Learned estimates of DFT results for materials that may not exist (not simulated directly)

ML-r2SCAN run on HfMg2Sc11Ni4Ge6 (P-1, #2) finished: room-temperature resistivity = 133 micro-ohm cm
ML-r2SCAN run on intermetallic Sr2LaNb3Pd (P312, #149) finished: room-temperature resistivity = 78 micro-ohm cm
ML-PBEsol run on Ho3FeCoIr2Pd2 (C2/m, #12) finished: room-temperature resistivity = 69 micro-ohm cm
ML-r2SCAN run on tantalum copper nickel germanide (Ta3Cu3Ni2Ge8) (C2/m, #12) finished: room-temperature resistivity = 51 micro-ohm cm
ML-r2SCAN run on Ba5Cr9SbP3 (P321, #150) finished: room-temperature resistivity = 139 micro-ohm cm
ML-PBEsol run on lithium aluminum germanide (LiAlGe) (P-6m2, #187) finished: room-temperature resistivity = 40.9 micro-ohm cm
ML-r2SCAN run on yttrium technetium germanide (YTc2Ge2) (I4/mmm, #139) finished: room-temperature resistivity = 40.9 micro-ohm cm
ML-PBEsol run on Hf16Ti3SiBi6C6 (P3m1, #156) finished: room-temperature resistivity = 48 micro-ohm cm